ML estimates for real and hypothetical materials (not calculations).

monoclinic MnRh2TeO8 in P2/m was studied in ML-r2SCAN+U, where its P(E_F) equals 93 %. RbCu3Zr2O6 in C2/m was studied in ML-r2SCAN shifted to the HSE06 gap, where its theoretical maximum power conversion efficiency of a 0.5 μm thick solar cell from direct absorption equals 1.0 %. Within ML-DFT-r2SCAN, hexagonal HfNi5Sb2 in P-6m2 is found to have an interband imaginary permittivity ε″ at 2 eV of 16.7. tetragonal W4Ge3 in P4/nmm was studied in ML-r2SCAN+rVV10, where its interband imaginary permittivity ε″ at 2 eV equals 25.9. tetragonal Sr2CaGa in P4/mmm was studied in ML-DFT-r2SCAN, where its plasma frequency along the direction where it is lowest equals 2.96 eV. orthorhombic SrLu2O4 in Pnma was studied in ML-DFT-r2SCAN, where its m*_pol (electron) equals 1.14 m_e. Within ML-DFT-r2SCAN, triclinic KPoO2(OAg) in P-1 is found to have a volume per atom of 18.0 Å^3/atom. Within ML-DFT-r2SCAN, Zr2VRe3 in I4/m is found to have an intensity reflection coefficient at 633 nm of 62.0 %.